ML-DFT (r2SCAN) gives PdCu<sub>2</sub>Zn<sub>3</sub> [#2] an ε<sub>2</sub> at 0.75 eV excluding the intraband (Drude) term of 38.6.

ML-DFT (r2SCAN) predicts that Ba<sub>2</sub>AuSi<sub>7</sub> [#115] has an ε<sub>2</sub> at 0.75 eV excluding the intraband (Drude) term of 32.9.

ML-DFT (r2SCAN) gives Ca2Rh3NiAs4 [P-4m2] an ε<sub>2</sub> at 0.75 eV excluding the intraband (Drude) term of 45.5.

ML-DFT (r2SCAN) gives YMo<sub>2</sub>Ge<sub>2</sub>C [#123] an ε<sub>2</sub> at 0.75 eV excluding the intraband (Drude) term of 30.6.

ML-DFT (r2SCAN) gives Sr<sub>3</sub>Al<sub>2</sub> [#15] an ε<sub>2</sub> at 0.75 eV excluding the intraband (Drude) term of 32.6.

ML-DFT (r2SCAN) predicts that ScMo2Pd9 [P4/mmm] has an ε<sub>2</sub> at 0.75 eV excluding the intraband (Drude) term of 48.0.

ML-DFT (r2SCAN) gives HfZr7VBi3As [I4/m] an ε<sub>2</sub> at 0.75 eV excluding the intraband (Drude) term of 38.6.

ML-r2SCAN+rVV10 predicts that Ra<sub>2</sub>La<sub>4</sub>As<sub>3</sub>O<sub>2</sub> [#139] has an ε<sub>2</sub> at 0.75 eV excluding the intraband (Drude) term of 12.3.

ML-DFT (r2SCAN) predicts that Sn<sub>4</sub>IrRu<sub>3</sub> [#123] has an ε<sub>2</sub> at 0.75 eV excluding the intraband (Drude) term of 22.3.

ML-DFT (r2SCAN) gives tetragonal CrFe2AgN [P4/mmm] an ε<sub>2</sub> at 0.75 eV excluding the intraband (Drude) term of 31.7.

ML-DFT (r2SCAN) predicts that MnGa<sub>3</sub>Ir<sub>5</sub>RhAu<sub>3</sub> [#65] has an ε<sub>2</sub> at 0.75 eV excluding the intraband (Drude) term of 49.6.

ML-DFT (r2SCAN) predicts that Zr<sub>3</sub>Sc<sub>6</sub>Mn<sub>4</sub>Al<sub>16</sub>Au<sub>9</sub> [#187] has an ε<sub>2</sub> at 0.75 eV excluding the intraband (Drude) term of 45.3.

ML-DFT (r2SCAN) gives Sc5Ga2Si [Pbam] an ε<sub>2</sub> at 0.75 eV excluding the intraband (Drude) term of 41.9.

ML-DFT (r2SCAN) gives Ir<sub>2</sub>Pd<sub>3</sub>Ag [#123] an ε<sub>2</sub> at 0.75 eV excluding the intraband (Drude) term of 99.

ML-DFT (r2SCAN) predicts that Zr<sub>3</sub>Nb<sub>3</sub>Zn<sub>16</sub>Fe<sub>6</sub>Pt<sub>2</sub> [#156] has an ε<sub>2</sub> at 0.75 eV excluding the intraband (Drude) term of 55.

ML-DFT (r2SCAN) gives Y<sub>2</sub>Ni<sub>2</sub>P<sub>7</sub>Ge [#107] an ε<sub>2</sub> at 0.75 eV excluding the intraband (Drude) term of 27.0.

ML-DFT (r2SCAN) gives Ir<sub>4</sub>AlIn [#12] an ε<sub>2</sub> at 0.75 eV excluding the intraband (Drude) term of 50.2.

ML-DFT (r2SCAN) predicts that PuPd<sub>2</sub>Ge<sub>2</sub> [#139] has an ε<sub>2</sub> at 0.75 eV excluding the intraband (Drude) term of 45.8.

ML-DFT (r2SCAN) predicts that BaSr<sub>3</sub>Ca<sub>8</sub>Ag<sub>8</sub> [#44] has an ε<sub>2</sub> at 0.75 eV excluding the intraband (Drude) term of 45.2.

ML-r2SCAN+rVV10 gives BaSrPtSi [#160] an ε<sub>2</sub> at 0.75 eV excluding the intraband (Drude) term of 34.8.

ML-DFT (r2SCAN) gives NdCoAl<sub>3</sub> [#107] an ε<sub>2</sub> at 0.75 eV excluding the intraband (Drude) term of 46.4.

ML-DFT (r2SCAN) gives CaLa<sub>8</sub>Ga<sub>3</sub>Au<sub>12</sub> [#62] an ε<sub>2</sub> at 0.75 eV excluding the intraband (Drude) term of 53.

ML-DFT (r2SCAN) predicts that BaFe<sub>2</sub>Ge<sub>2</sub> [#139] has an ε<sub>2</sub> at 0.75 eV excluding the intraband (Drude) term of 23.5.

ML-DFT (r2SCAN) predicts that Ti<sub>3</sub>Mg<sub>2</sub>Ru<sub>3</sub> [#189] has an ε<sub>2</sub> at 0.75 eV excluding the intraband (Drude) term of 39.4.

ML-DFT (r2SCAN) predicts that Tm<sub>3</sub>Au<sub>2</sub>In<sub>9</sub> [#71] has an ε<sub>2</sub> at 0.75 eV excluding the intraband (Drude) term of 52.

ML-DFT (r2SCAN) predicts that Pd<sub>2</sub>NiPt<sub>2</sub> [#71] has an ε<sub>2</sub> at 0.75 eV excluding the intraband (Drude) term of 80.

ML-DFT (r2SCAN) gives MgCo4Pt [F-43m] an ε<sub>2</sub> at 0.75 eV excluding the intraband (Drude) term of 65.

ML-DFT (r2SCAN) predicts that Pd<sub>5</sub>Ni<sub>2</sub>Zn<sub>4</sub> [#12] has an ε<sub>2</sub> at 0.75 eV excluding the intraband (Drude) term of 51.

ML-DFT (r2SCAN) gives Cu<sub>4</sub>Zn<sub>3</sub> [#229] an ε<sub>2</sub> at 0.75 eV excluding the intraband (Drude) term of 9.8.

ML-r2SCAN+rVV10 predicts that CaLa<sub>2</sub>TbSb<sub>4</sub> [#10] has an ε<sub>2</sub> at 0.75 eV excluding the intraband (Drude) term of 16.2.

ML-DFT (r2SCAN) gives Ba2TlPt2 [C2/m] an ε<sub>2</sub> at 0.75 eV excluding the intraband (Drude) term of 29.7.

ML-DFT (r2SCAN) predicts that La<sub>2</sub>Ir<sub>5</sub>Al<sub>12</sub> [#12] has an ε<sub>2</sub> at 0.75 eV excluding the intraband (Drude) term of 39.6.